Machine-learning estimates, not calculations

{"compound": "palmierite-type Ba3V2O8 (0001) deposited on rhombohedral CaPtF6 (01-12)", "method": "ML-predicted r²SCAN+rVV10", "work of separation W_sep [J/m2]": 0.37}
{"compound": "δ-Ni2Si (100) deposited on monoclinic YNbO4 (010)", "method": "ML-predicted r²SCAN+rVV10", "remark": "this method failed a lab check: work of separation", "work of separation W_sep [J/m2]": 1.3}
{"compound": "orthorhombic CrB (010) deposited on C15 MgCu2 (111)", "method": "ML-predicted r²SCAN+rVV10", "work of separation W_sep [J/m2]": 3.65}
{"compound": "P4/mbm Hf3Si2(100) on Fm-3m ZrN(100)", "method": "ML-predicted r²SCAN+rVV10", "work of separation W_sep [J/m2]": 2.71}
{"compound": "tetragonal CoPt (101) deposited on cubic VH2 (111)", "method": "ML-predicted r²SCAN+rVV10", "work of separation W_sep [J/m2]": 3.08}
{"compound": "C15 LuIr2 (110) deposited on tetragonal ZrO2 (100)", "method": "ML-predicted r²SCAN+rVV10", "remark": "this method failed a lab check: work of separation", "work of separation W_sep [J/m2]": 1.9}
{"compound": "Chevrel-phase Mo3Te4 (10-11) deposited on trigonal Ti3O (10-10)", "method": "ML-predicted r²SCAN+rVV10", "work of separation W_sep [J/m2]": 2.24}
{"compound": "Pnma Ru2Si(001) on P4/mbm Hf3Ge2(111)", "method": "ML-predicted r²SCAN+rVV10", "work of separation W_sep [J/m2]": 4.26}
{"compound": "trigonal TiTe2 (0001) deposited on trigonal MgAl2C2 (10-11)", "method": "ML-predicted r²SCAN+rVV10", "remark": "this method failed a lab check: work of separation", "work of separation W_sep [J/m2]": 0.71}
{"compound": "hexagonal YGa2 (0001) deposited on tetragonal Hf2Si (211)", "method": "ML-predicted r²SCAN+rVV10", "work of separation W_sep [J/m2]": 2.89}
{"compound": "rutile RuO2 (101) deposited on hexagonal GaS (0001)", "method": "ML-predicted r²SCAN+rVV10", "remark": "this method failed a lab check: work of separation", "work of separation W_sep [J/m2]": 0.31}
{"compound": "orthorhombic Ca2Si (001) deposited on rhombohedral KNdTe2 (0001)", "method": "ML-predicted r²SCAN+rVV10", "work of separation W_sep [J/m2]": 0.63}
{"compound": "trigonal ZrTe2 (0001) deposited on cubic Na2Se (111)", "method": "ML-predicted r²SCAN+rVV10", "remark": "this method failed a lab check: work of separation", "work of separation W_sep [J/m2]": 0.26}
{"compound": "Al3Sc(111) on Al-ended AlB2(0001) (aluminium diboride structure)", "method": "ML-predicted r²SCAN+rVV10", "remark": "this method has passed no lab check, and failed one on pairs that react", "work of separation W_sep [J/m2]": 2.24}
{"compound": "hexagonal Nb3S4 (11-20) deposited on tetragonal SnO2 (110)", "method": "ML-predicted r²SCAN+rVV10", "remark": "this method failed a lab check: work of separation", "work of separation W_sep [J/m2]": 0.61}
{"compound": "tetragonal NbP (001) deposited on CaCu5-type YCo5 (0001)", "method": "ML-predicted r²SCAN+rVV10", "work of separation W_sep [J/m2]": 4.19}
{"compound": "I4/mcm CoSn2(100) on P63/mmc Nb2GaC(0001)", "method": "ML-predicted r²SCAN+rVV10", "work of separation W_sep [J/m2]": 3.06}
{"compound": "monoclinic TaAs2 (10-1) deposited on α-Ti3SiC2 (0001)", "method": "ML-predicted r²SCAN+rVV10", "work of separation W_sep [J/m2]": 3.42}
{"compound": "tetragonal TiAl3 (001) deposited on orthorhombic CoB (210)", "method": "ML-predicted r²SCAN+rVV10", "work of separation W_sep [J/m2]": 4.46}
{"compound": "α2-Ti3Al (0001) deposited on cubic GaAs (110)", "method": "ML-predicted r²SCAN+rVV10", "remark": "this method failed a lab check: work of separation", "work of separation W_sep [J/m2]": 2.41}
{"compound": "Sr(111) on NaTaO3(001) (orthorhombic perovskite structure)", "method": "ML-predicted r²SCAN+rVV10", "remark": "this method failed a lab check: a work of adhesion's change between two substrates", "work of separation W_sep [J/m2]": 1.12}
{"compound": "cubic AcH2 (110) deposited on cuprite Cu2O (111)", "method": "ML-predicted r²SCAN+rVV10", "remark": "this method failed a lab check: work of separation", "work of separation W_sep [J/m2]": 1.9}
{"compound": "Pb (001) on a N-ended tungsten carbide-structured TaN (0001) substrate", "method": "ML-predicted r²SCAN+rVV10", "remark": "this method has passed no lab check, and failed one on pairs that react", "work of separation W_sep [J/m2]": 1.55}
{"compound": "tetragonal Sn (110) deposited on trigonal Co2AlSi2 (01-11)", "method": "ML-predicted r²SCAN+rVV10", "work of separation W_sep [J/m2]": 1.93}